an ML model of a dielectric-dependent hybrid + spin-orbit coupling predicts that β-Al0.25In0.5Ga1.25O3/β-In0.5Ga1.5O3, coherently strained to (010)-oriented β-In0.25Ga1.75O3 (remark: this method failed a lab check) has a conduction band offset E_c(second layer) − E_c(first layer) of -0.19 eV.
ML-r2SCAN+rVV10 predicts that TaReMo7 (space group I4/m) has a B_0 of 282 GPa.
ML-HSE06 + spin-orbit coupling predicts that GaAs/In0.0625Al0.8125Ga0.125P on InP(001) (remark: this method failed a lab check) has a valence band offset E_v(first layer) − E_v(second layer) of 0.69 eV.
ML-r2SCAN+rVV10 with HSE06 band edges gives a Cl atom occupying a S lattice site (ClS) in Cd4SeS3 (space group R3m) (remark: further charges may be stable) a charge-state transition level (0/-) referenced to the VBM of 2.02 eV.
ML-DFT-r2SCAN predicts that SrSn2BrF7 (space group R3) has a conduction-band effective mass of 1.17 m_0.
ML-DFT-r2SCAN gives FeV6Ge (312) (space group Pm-3) an E_ad of Cl using r²SCAN of -2.71 eV.
ML-DFT-r2SCAN predicts that Zr5NiPb3 (space group P63/mcm) has an enthalpy of formation of -0.41 eV atom⁻¹.
ML-r2SCAN+rVV10 gives SiAs2 in bilayer form (remark: this method failed a lab check) a work of separation of 0.291 J m⁻².
ML-DFT-HSE06 gives Zr2BaF10 (21-1) (space group C2/c) (from the bulk band edges) an ionization potential of 10.83 eV.
ML-r2SCAN+rVV10 predicts that amorphous Zr66Zn34 oxide (remark: a learned potential made the glass) has an energy of formation ΔE_f of -3.13 eV atom⁻¹.
ML-DFT-r2SCAN gives Te2NiMn (space group Amm2) an estimated bandgap energy of 0.00 eV.
ML-DFT-HSE06 gives PrClF2 (112) (space group Pnma) (from the bulk band edges) (remark: 4f levels left out) an ionization potential of 8.76 eV.